Approximate values from a learned model for real and hypothetical materials (not simulated directly)

With ML-hybrid DFT (HSE06), we obtain for the point defect V_{Mg} in K2MgSiS4 [P4_2/mcm] (remark: further charges may be stable) a (+/0) donor level above the valence band of 0.54 eV.
With ML-r²SCAN with HSE06 band edges, we obtain for the point defect O_{i} in Pr2WO6 [I4_1/acd] (remark: further charges may be stable; 4f levels left out) a (+/0) donor level above the valence band of 0.99 eV.
With ML-DD-RSH-CAM, we obtain for the point defect Rh_{Li} in Li2CN2 [I4/mmm] (remark: further charges may be stable) a (+/0) donor level above the valence band of 3.80 eV.
Calculations on the point defect K_{Ba} in walstromite (BaCa2Si3O9) with ML-DD-RSH-CAM (remark: further charges may be stable) yield a (+/0) donor level above the valence band of 1.39 eV.
With ML-r²SCAN with HSE06 band edges, we obtain for the point defect O_{i} in Na4WO5 [P-1] (remark: further charges may be stable) a (+/0) donor level above the valence band of 1.42 eV.
With ML-r²SCAN with HSE06 band edges, we obtain for the point defect O_{i} in SiO2 [C222] (remark: further charges may be stable) a (+/0) donor level above the valence band of 0.95 eV.
Calculations on the point defect O_{F} in TaI2F2 [Immm] with ML-r²SCAN+rVV10 with HSE06 band edges (remark: further charges may be stable) yield a (+/0) donor level above the valence band of 0.32 eV.
With ML-r²SCAN with HSE06 band edges, we obtain for P on Ge's site in Ge2O(CN2) [Pccn] (remark: further charges may be stable) a (+/0) donor level above the valence band of 1.84 eV.
With ML-r²SCAN with HSE06 band edges, we obtain for the point defect Al_{Zn} in ZnSiAsP [Cc] (remark: further charges may be stable) a (+/0) donor level above the valence band of 1.78 eV.
Calculations on the point defect Cl_{F} in SrYF5 [C2/c] with ML-r²SCAN with HSE06 band edges (remark: further charges may be stable) yield a (+/0) donor level above the valence band of 2.02 eV.
Calculations on the point defect Sb_{Rh} in Nb2Rh2InSb [Pmmm] with ML-hybrid DFT (HSE06) (remark: further charges may be stable) yield a (+/0) donor level above the valence band of 0.64 eV.
Calculations on the point defect V_{N} in C6H4N4O3Ni [P2_1/c] with ML-DD-RSH-CAM (remark: further charges may be stable) yield a (+/0) donor level above the valence band of 3.71 eV.
Calculations on the point defect Br_{O} in RbH2PO3 [P2_1/c] with ML-r²SCAN with HSE06 band edges (remark: further charges may be stable) yield a (+/0) donor level above the valence band of 4.17 eV.
Calculations on the point defect H_{i} in InSbO4 [P2_1/c] with ML-hybrid DFT (HSE06) (remark: further charges may be stable) yield a (+/0) donor level above the valence band of 2.73 eV.
With ML-r²SCAN with HSE06 band edges, we obtain for the point defect Mn_{Nb} in Cd4Nb2O9 [P6_3/m] (remark: further charges may be stable) a (+/0) donor level above the valence band of 0.91 eV.
Calculations on Ga on Si's site in SiS2 [I-42d] with ML-hybrid DFT (HSE06) (remark: further charges may be stable) yield a (+/0) donor level above the valence band of 0.43 eV.
With ML-hybrid DFT (HSE06), we obtain for the point defect Nb_{Ta} in Ta2O5 [Cm] (remark: further charges may be stable) a (+/0) donor level above the valence band of 0.78 eV.
Calculations on the point defect Zr_{Sc} in Sc2(CN2)3 [R-3c] with ML-r²SCAN with HSE06 band edges (remark: further charges may be stable) yield a (+/0) donor level above the valence band of 3.71 eV.
Calculations on the point defect N_{O} in ZnInGaO4 [Cmcm] with ML-hybrid DFT (HSE06) (remark: further charges may be stable) yield a (+/0) donor level above the valence band of 0.01 eV.
With ML-hybrid DFT (HSE06), we obtain for P on In's site in Ga3InP4 [I-42m] (remark: further charges may be stable) a (+/0) donor level above the valence band of 1.25 eV.
With ML-hybrid DFT (HSE06), we obtain for the point defect Mo_{Ga} in Ga2O3 [R-3c] (remark: further charges may be stable) a (+/0) donor level above the valence band of 3.44 eV.
With ML-r²SCAN+rVV10 with HSE06 band edges, we obtain for the point defect Cl_{S} in Ba3Sb2S7 [C2/c] (remark: further charges may be stable) a (+/0) donor level above the valence band of 1.46 eV.
Calculations on the point defect V_{F} in RbK5F6 [C2/m] with ML-r²SCAN with HSE06 band edges (remark: further charges may be stable) yield a (+/0) donor level above the valence band of 6.21 eV.
Calculations on the point defect Ga_{i} in ScGaSb2 [I-42d] with ML-r²SCAN+rVV10 with HSE06 band edges (remark: further charges may be stable) yield a (+/0) donor level above the valence band of 1.16 eV.
Calculations on Se on Ba's site in MgBa7Se8 [F-43m] with ML-r²SCAN with HSE06 band edges (remark: further charges may be stable) yield a (+/0) donor level above the valence band of 0.69 eV.
With ML-hybrid DFT (HSE06), we obtain for interstitial Tl in Tl5PaS5 [C2/m] (remark: further charges may be stable) a (+/0) donor level above the valence band of 1.68 eV.
With ML-r²SCAN with HSE06 band edges, we obtain for the point defect V_{As} in Rb2YbMgAs2 [P-4m2] (remark: further charges may be stable) a (+/0) donor level above the valence band of 0.99 eV.
With ML-r²SCAN with HSE06 band edges, we obtain for the point defect Al_{Mg} in Mg5Se4S [Immm] (remark: further charges may be stable) a (+/0) donor level above the valence band of 2.58 eV.
Calculations on the point defect Cr_{Mg} in Mg2SnSiP4 [I-4] with ML-hybrid DFT (HSE06) (remark: further charges may be stable) yield a (+/0) donor level above the valence band of 0.52 eV.
Calculations on the point defect Nd_{Sc} in Sc3InS6 [R3] with ML-r²SCAN with HSE06 band edges (remark: further charges may be stable; 4f levels left out) yield a (+/0) donor level above the valence band of 0.01 eV.
With ML-r²SCAN with HSE06 band edges, we obtain for the point defect Cl_{S} in Ge5S6 [C2/m] (remark: further charges may be stable) a (+/0) donor level above the valence band of 1.09 eV.
With ML-hybrid DFT (HSE06), we obtain for the point defect Sb_{i} in CuNiSbO3 [P3] (remark: further charges may be stable) a (+/0) donor level above the valence band of 0.96 eV.